Estimates, from a fitted model

Each compound, then its ML-estimated bandgap [electron volts]
Ti₃N₄ (I-43d) | 0.94
NiBa₅O₆ | 2.53
Zn0.7Cu0.3O | 2.24
K₂LiYCl₆ | 7.01
La₃Dy₂S₂I₃O₄ | 3.83
K₃Cd₀.₇₅Cu₀.₂₅B₅O₁₀ | 2.76
Na₃Nb₂AsSe₁₁ | 1.52
Rb₄.₇Tl₀.₃Nb₃O₃F₁₄ | 4.47